ML-HSE06 gives a Mg vacancy (VMg) in MgPdF6 (#148) (remark: further charges may be stable) a transition level above valence band (0/-1) of 1.1 eV. an ML model of a dielectric-dependent hybrid + SOC predicts that K0.5Na0.5Nb0.5Sb0.5O3/La0.5Bi0.5Al0.25Sc0.75O3 on SrTiO3(001) (remark: this method failed a lab check) has a hole barrier from the first layer into the second of -1.4 eV.